Surrogate-model predictions

BeAl2O4(101)–Ni(111) interface
functional: ML-estimated r²SCAN+rVV10
remark: this method failed a lab check: a work of adhesion's change between two substrates
ideal work of separation: 1.43 J/m²

trigonal SnSe2(0001) on top of cubic MgSe(100)
functional: ML-estimated r²SCAN+rVV10
ideal work of separation: 0.26 J/m²

P63/mmc Be(0001) on P2/c LuTaO4(010)
functional: ML-estimated r²SCAN+rVV10
remark: this method failed a lab check: work of separation
ideal work of separation: 0.56 J/m²

tetragonal WSi2(101) on top of cubic V3Ge(100)
functional: ML-estimated r²SCAN+rVV10
ideal work of separation: 4.03 J/m²

P6/mmm La10Si8O3(10-10) on Fm-3m NaF(100)
functional: ML-estimated r²SCAN+rVV10
remark: this method failed a lab check: work of separation
ideal work of separation: 0.56 J/m²

tetragonal NbPd3(001) on top of rhombohedral NaYS2(10-11)
functional: ML-estimated r²SCAN+rVV10
remark: this method failed a lab check: work of separation
ideal work of separation: 1.46 J/m²

Fd-3m LaNi2(111) on R-3c Ga2O3(0001)
functional: ML-estimated r²SCAN+rVV10
remark: this method failed a lab check: work of separation
ideal work of separation: 3.21 J/m²

cubic YZn(110) on top of cubic LaS(100)
functional: ML-estimated r²SCAN+rVV10
ideal work of separation: 1.2 J/m²

P63/mmc Ti(10-10) on P6/mmm ZrB2(11-20)
functional: ML-estimated r²SCAN+rVV10
ideal work of separation: 4.8 J/m²

cubic LaZn(111) on top of rhombohedral NdAlO3(0001)
functional: ML-estimated r²SCAN+rVV10
remark: this method failed a lab check: work of separation
ideal work of separation: 1.69 J/m²

Pm-3m NdHg(100) on R-3m Y2C(0001)
functional: ML-estimated r²SCAN+rVV10
ideal work of separation: 2.11 J/m²

P63/mmc MnBi(10-10) on P-3m1 BaMg2Bi2(0001)
functional: ML-estimated r²SCAN+rVV10
remark: this method failed a lab check: work of separation
ideal work of separation: 0.64 J/m²

zircon-type TbVO4(100) on top of trigonal CaO2H2(0001)
functional: ML-estimated r²SCAN+rVV10
ideal work of separation: 0.58 J/m²

NaTl-type LiGa(110) on top of orthorhombic Zn2SnO4(001) [spinel (100)]
functional: ML-estimated r²SCAN+rVV10
remark: this method failed a lab check: work of separation
ideal work of separation: 1.82 J/m²

KTaO3(110)–Cu3Au(111) interface
functional: ML-estimated r²SCAN+rVV10
remark: this method failed a lab check: a work of adhesion's change between two substrates
ideal work of separation: 0.87 J/m²

tetragonal Zr2Si(101) on top of monazite NdPO4(010)
functional: ML-estimated r²SCAN+rVV10
remark: this method failed a lab check: work of separation
ideal work of separation: 1.38 J/m²

orthorhombic MoP2(111) on top of tetragonal Cs2HgO2(101)
functional: ML-estimated r²SCAN+rVV10
remark: this method failed a lab check: work of separation
ideal work of separation: 0.33 J/m²

Fd-3m Bi2Ru2O7(100) on C2/m AlNbO4(20-1)
functional: ML-estimated r²SCAN+rVV10
remark: this method failed a lab check: work of separation
ideal work of separation: 1 J/m²

tetragonal TiAl3(001) on top of rock-salt CdO(100)
functional: ML-estimated r²SCAN+rVV10
remark: this method failed a lab check: work of separation
ideal work of separation: 2.37 J/m²

Ce(001) on YAlO3(100) (orthorhombic perovskite structure)
functional: ML-estimated r²SCAN+rVV10
remark: this method failed a lab check: a work of adhesion's change between two substrates
ideal work of separation: 1.62 J/m²

cubic In2O3(100) on top of sillenite Bi12SiO20(100)
functional: ML-estimated r²SCAN+rVV10
ideal work of separation: 1.41 J/m²

orthorhombic Cs2Se3(010) on top of cubic CsCl(100)
functional: ML-estimated r²SCAN+rVV10
ideal work of separation: 0.41 J/m²

Im-3m W(110) on Pm-3m TiIr3(110)
functional: ML-estimated r²SCAN+rVV10
ideal work of separation: 5.8 J/m²

orthorhombic SrSn(001) on top of tetragonal TiGa3(001)
functional: ML-estimated r²SCAN+rVV10
ideal work of separation: 1.52 J/m²